Surrogate-model predictions

We ran ML-estimated r2SCAN+rVV10 on Pm-3m YB6(110) on P-4m2 InGaP2(100) [zincblende (110)] (remark: this method failed a lab check: work of separation) and found that its work of separation per unit area is 1.9 J/m2.
We ran ML-estimated r2SCAN+rVV10 on Fm-3m TaN(100) on Fd-3m YNi2(111) and found that its work of separation per unit area is 2.52 J/m2.